These calculated values have been blurred a little, so none is exact.

With approximate HSE06 hybrid DFT, the binding energy (positive if they attract) (between neutral defects) for a defect pair of a boron substitutional and a boron substitutional (B(Ge)–B(Ge)) in Ge is -0.69 eV.
Our approximate r2SCAN+rVV10 with HSE06 band edges estimate of the valence offset (film less substrate) for P4̄m2 AlInP₂(112) [zincblende (110)] on a F4̄3m BAs(110) substrate is about -0.54 eV.
Approximate r2SCAN meta-GGA predicts the upper bound on the migration barrier (in all three dimensions) for Zr migration by the interstitial mechanism in InGaZnO4 (P2/m, ordered crystalline, charge +4) (remark: In r2SCAN a form with the displaced host atom further from the guest, or the host further rearranged, lies up to 0.9 eV below the lowest compact form) to be about 1.8 eV.
For a defect pair of carbon on the aluminum site and interstitial oxygen (C(Al)–Oᵢ) in alpha-Al₂O₃ (remark: the host may rearrange around C_Al–O_i(+3)), we find the approximate HSE06 hybrid DFT transition level below conduction band (+3/+2) to be 7.52 eV.
The segregation energy (from the interior of In0.5Al0.5As) obtained with approximate r2SCAN meta-GGA for substitutional Sc on the Al, Ga or In site at the In₀.₅Al₀.₅As/In₀.₅Ga₀.₅As(001) heterointerface (0.72×10¹⁴ atoms/cm²) is -0.02 eV.
In this work, the transition level below conduction band (+1/0) for a defect pair of lanthanum on the zirconium site and a vacant oxygen site (La(Zr)–Va(O)) in HfZrO₄ (Pc, alloy in an ordered configuration) at the approximate HSE06 hybrid DFT level is 1.90 eV.
In the approximate HSE06 hybrid DFT description of a defect pair of a vacant oxygen site and the hydrogen interstitial (Va(O)–Hᵢ) in monoclinic Ga₂O₃ (remark: the atom fills the vacancy), the binding energy (positive if they attract) (between neutral defects) is about 0.6 eV.
Method: approximate r2SCAN meta-GGA; property: partition energy (inside Si0.5Ge0.5 less inside Ge); structure: an interstitial lithium impurity at the film-substrate interface of Si₀.₅Ge₀.₅ on Ge(001) (1.55×10¹⁴ atoms/cm²) (remark: the alloy is an ordered stand-in); value: about -0.11 eV.
Next is interstitial phosphorus diffusion in rhombohedral LiTaO₃ (+5 charge state) (remark: In r2SCAN a form with the displaced host atom further from the guest, or the host further rearranged, lies up to 1.1 eV below the lowest compact form; The lowest form's or the saddle's largest moves, in the smaller cell and then in HSE06, add up to over 0.8 Å, so HSE06's value is less sure), where approximate HSE06 hybrid DFT puts the migration barrier (in all three dimensions) at 2.17 eV.
Within approximate r2SCAN meta-GGA, the valence band offset (Ge less Si) for the Ge-on-Si(111) heterointerface comes to 0.90 eV.
Note that the approximate r2SCAN meta-GGA energy relative to the main interface site (in place of Si, in the first atomic layer of Si) for Tl in place of Si at the interface of GaP on Si(001) (1.69×10¹⁴ per cm²) is 0.01 eV.
Note on substitutional Si on the Al or In site at the In₀.₅Al₀.₅As/InP(001) heterointerface (1.43×10¹⁴ atoms/cm²): segregation energy (from the interior of In0.5Al0.5As) with approximate HSE06 hybrid DFT is about -0.3 eV.
